* interface between ditantalum silicide and gallium arsenide (001): ML-r2SCAN with HSE06 band edges (remark: this method failed a lab check) n-SBH 0.59 eV
* interface between rhodium monotelluride and c-BN(110): ML-r2SCAN with HSE06 band edges (remark: this method failed a lab check) n-SBH 2.98 eV
* NbNi3 on β-Ga2O3(001): ML-r2SCAN with HSE06 band edges (remark: this method failed a lab check) n-SBH 0.36 eV
* interface between PdSn₄ and 4H-SiC(0001): ML-r2SCAN with HSE06 band edges (remark: this method failed a lab check) n-SBH 1.44 eV
* interface between Ti₅Sn₃ and gallium arsenide (001): ML-r2SCAN with HSE06 band edges (remark: this method failed a lab check) n-SBH 0.61 eV
* interface between niobium-germanium and AlGaN₂(0001̄): ML-r2SCAN with HSE06 band edges (remark: this method failed a lab check) n-SBH 1.80 eV
* Zr3Ga2 on O-terminated diamond(001): ML-r2SCAN with HSE06 band edges (remark: this method failed a lab check) n-SBH 3.17 eV
* interface between dicobalt silicide and silicon(001), with Y segregation: ML-r2SCAN with HSE06 band edges (remark: this method failed a lab check) n-SBH 0.36 eV
* CuS2 on GaSb(110): ML-r2SCAN with HSE06 band edges (remark: this method failed a lab check) n-SBH 0.31 eV
* interface between barium monogermanide and zinc oxide (0001): ML-r2SCAN with HSE06 band edges (remark: this method failed a lab check) n-SBH -0.79 eV
* interface between zirconium tritelluride and indium phosphide (110): ML-r2SCAN with HSE06 band edges (remark: this method failed a lab check) n-SBH 0.43 eV
* interface between LaZn₅ and 6H-SiC(0001̄): ML-r2SCAN with HSE06 band edges (remark: this method failed a lab check) n-SBH 2.10 eV